A fitted model's guesses for known or invented materials (not simulated directly).

compound & symmetry & case & method & remark & result \\
\hline
Au1 Cu2 Y2 & P4/mbm & - & ML-r²SCAN & - & plasma energy 4.25 eV \\
Ca9Tb4Y2Zn4Ni8 & Cm & - & ML-r²SCAN & - & bulk modulus B 41.2 GPa \\
Cl12 Mg3 Sn1 Tl4 & Im-3m & - & ML-r2SCAN+rVV10 & - & me* 0.63 m0 \\
amorphous Si0.34Sb0.31Te0.3Se0.05 & - & - & ML-r2SCAN+rVV10 & a learned potential made the glass & mass per unit volume 4.84 g/cm3 \\
Al20 As3 Ga4 Sb21(10-10) surface & P31m & - & ML-r²SCAN & - & surface energy per unit area 0.63 J m⁻² \\
H1 Na3 Ni1 O8 P2 & P-1 & - & ML-r²SCAN & - & predicted VBM–CBM gap 3.13 eV \\
rutile-type SiO2(100) covered by TiAl(101) & - & - & ML-r2SCAN+rVV10 with HSE06 band edges & - & Ec − EF at the interface 2.68 eV \\
In0.125Al0.6875Ga0.1875As/GaAs0.75Sb0.25 on AlAs(001) & - & - & ML-HSE06 with spin–orbit coupling & this method failed a lab check & ΔEv (In0.125Al0.6875Ga0.1875As relative to GaAs0.75Sb0.25) -0.74 eV \\
Cl3 Ir1 Nb8 O2 & P42/mnm & - & ML-r2SCAN, quasi-harmonic to first order & - & average linear CTE at 300 K (r2SCAN) 9.6 ppm/°C \\
In & I4/mmm & isolated Si solute atom & ML-r²SCAN & - & enthalpy of solution from the pure element 1.24 eV \\
As2 La3 O1 & Pnma & - & ML-r2SCAN+rVV10 & - & predicted VBM–CBM gap 0.00 eV \\
O12 Te3 W1(102) surface & P2 & from the bulk band edges & ML-HSE06 & - & ionization potential (IP) 9.92 eV \\